Machine-learning estimates, not calculations

{"formula": "monoclinic HfO2", "case": "nearest-neighbor pair of interstitial Co and W replacing a Hf atom", "xc": "estimated HSE06", "binding energy (positive if they attract) (W_Hf(+2) + Co_i(+3) → W_Hf–Co_i(+5)) [eV]": -1.15}
{"formula": "4H-SiC", "case": "single O interstitial immediately neighbouring In on the C sublattice", "xc": "ML-HSE06", "remark": "shallow levels aren't counted", "0/-1 level, VBM-referenced [eV]": 1.96}